Estimated by a model fitted to DFT

Within ML-predicted r2SCAN+rVV10, hexagonal Nb₄AlC₃(0001) on top of tetragonal Sn(101) is found to have a work of separation of 3.12 J/m². Within ML-predicted r2SCAN+rVV10, In(101) on 4H-type SiC(101̄0) (remark: this method failed its lab check) is found to have a work of separation of 2.12 J/m². Within ML-predicted r2SCAN+rVV10, trigonal Sc₂C(0001) on top of benitoite-type BaTiSi₃O₉(0001) (remark: this method failed a lab check: work of separation) is found to have a work of separation of 2.42 J/m². hexagonal Al₅C₃N(0001) on top of palmierite-type Sr₃V₂O₈(0001) was studied in ML-predicted r2SCAN+rVV10, where its work of separation equals 1.01 J/m². Within ML-predicted r2SCAN+rVV10, Ce(001) on TiN(001) (remark: this method has passed no lab check, and failed one on pairs that react) is found to have a work of separation of 2.16 J/m². monoclinic NbAs₂(201̄) on top of orthorhombic PdSi(011) was studied in ML-predicted r2SCAN+rVV10, where its work of separation equals 1.9 J/m². monoclinic ZrS₃(001) on top of orthorhombic BaCu₂Se₂(001) was studied in ML-predicted r2SCAN+rVV10, where its work of separation equals 0.45 J/m². Within ML-predicted r2SCAN+rVV10, cubic KBr(110) on top of cubic ScN(100) is found to have a work of separation of 0.32 J/m².